Estimates for ideal, clean interfaces

surrogate r²SCAN+rVV10 run on orthorhombic Sb2Se3(101)/orthorhombic BaMgF4(010) finished: work of separation = 0.2 J/m²
surrogate r²SCAN+rVV10 run on rock-salt NdS(100)/cubic FeRh(110) finished: work of separation = 1.8 J/m²